{"compound": "HfSe2", "space_group": "Fd-3m", "system": "(100) surface, from the bulk band edges", "method": "ML-HSE", "ionization potential [eV]": 5.89}
{"compound": "Ag3TaTe2S2", "space_group": "Cmm2", "system": "(110) surface, from the bulk band edges", "method": "ML-r2SCAN+rVV10", "ionization potential [eV]": 4.38}
{"compound": "Hf2O2F3", "space_group": "C2/c", "system": "(100) surface plane, from the bulk band edges", "method": "ML-HSE", "ionization potential [eV]": 4.48}
{"compound": "schafarzikite-type CoSb2O4", "system": "(110) surface plane, from the bulk band edges", "method": "ML-r2SCAN+U", "ionization potential [eV]": 6.23}